ML-r2SCAN+rVV10 with HSE06 band edges predicts that ScGe₂ (021) on a KNbO₃ (100) substrate, fit 2 (remark: this method failed a lab check) has an electron barrier of -0.02 eV. ML-r2SCAN+rVV10 with HSE06 band edges predicts that MoB (001) on a CuAlSe₂ (101) substrate (remark: this method failed a lab check) has an electron barrier of 1.21 eV. ML-r2SCAN+rVV10 with HSE06 band edges gives TaAs (103) on a BaSnO₃ (100) substrate (remark: this method failed a lab check) an electron barrier of -0.33 eV. ML-r2SCAN+rVV10 with HSE06 band edges predicts that LaRh (010) on a Hf₂N₂S (0001) substrate (remark: this method failed a lab check) has an electron barrier of 0.03 eV. ML-r2SCAN+rVV10 with HSE06 band edges gives TiN (100) on a GaAs (100) substrate, fit 2 (remark: this method failed a lab check) an electron barrier of 0.67 eV. ML-r2SCAN+rVV10 with HSE06 band edges gives Pt (110) on an In₆S₇ (101) substrate (remark: this method failed a lab check) an electron barrier of 0.31 eV. ML-r2SCAN+rVV10 with HSE06 band edges gives tetragonal MoO₂ (101) on an orthorhombic AlGaAs₂ (100) [wurtzite (11-20)] substrate (remark: this method failed a lab check) an electron barrier of 1.02 eV. ML-r2SCAN+rVV10 with HSE06 band edges predicts that I4/mmm MoSi2(001) on I-42m Cu2CdGeTe4(001) (remark: this method failed a lab check) has an electron barrier of 0.08 eV. ML-r2SCAN+rVV10 with HSE06 band edges predicts that Pt₂Si (100) on an Y₂Ge₂O₇ (001) substrate (remark: this method failed a lab check) has an electron barrier of 1.91 eV. ML-r2SCAN+rVV10 with HSE06 band edges predicts that TiGe₂ (111) on a BeS (110) substrate (remark: this method failed a lab check) has an electron barrier of 1.62 eV. ML-r2SCAN+rVV10 with HSE06 band edges gives Ti (0001) on a KF (100) substrate (remark: this method failed a lab check) an electron barrier of 0.92 eV. ML-r2SCAN+rVV10 with HSE06 band edges gives Pnma Ru4Si3(001) on I4/mmm Sm2O2Te(103) (remark: this method failed a lab check; 4f levels left out) an electron barrier of 0.88 eV.